Estimates, from a fitted model

ML-estimated band gap [electron volts]
KBTe₃O₈: 3.83
samarium terbium gallium sulfide (SmTb₄GaS₉) (Aea2, no. 41): 2.48
Bi2Te2.34Se0.66: 0.23
K2Zn(SiSe3)2: 2.89
FeH₂I₅: 2.65
lithium gallium indium telluride (LiGa₀.₇₅In₀.₂₅Te₂): 1.86
Cu0.4In1.6Se2.1: 1.00
thallium gadolinium sulfide (TlGdS₂): 2.19
nickel lanthanum oxide (Ni₀.₉₉₅La₀.₀₀₅O): 3.80
Ca₄Dy₀.₂Ho₀.₈B₃O₁₀: 6.24
Ge₂Sb₁.₈₄Bi₀.₁₆Te₂Se₃: 0.70
Tl2Ag2SnS4: 1.89
V₀.₉₂Sb₀.₉₁₀₈Nb₀.₀₀₉₂O₄: 2.24
gallium indium phosphide (Ga₀.₁In₀.₉P): 1.48
lithium lanthanum sodium arsenide (Li₃La₀.₉₉Na₀.₀₁As₂): 0.92
Ca₀.₄Ba₁.₆P₂Te₆: 1.52
I-42d Ca4P2S: 1.93
BiPTeS₂: 0.92
molybdenum chromium oxide (Mo₀.₈₅Cr₀.₁₅O₂): 0.97
LiIO₂F₂: 4.76
RbMg₂BCl₂O₃: 7.23
As₃CsO₁₀Sr₂ (P4/mmm, no. 123): 4.64
SScO5: 6.07
Ge₀.₁Si₄.₉O₂₅P₆: 8.07
K₀.₄Rb₀.₆Ce₂Ag₃Te₅: 1.03
Cu2.85Co0.15SO0.396: 1.61
K2HfWO6: 3.40
FeH2: 2.41
Ca5In4Te4S7: 2.19
CaKSbSe₃: 1.76
tin cobalt oxide (Sn₀.₈₇Co₀.₁₃O₂): 3.36
sodium gallium sulfide (NaGaS₂): 3.55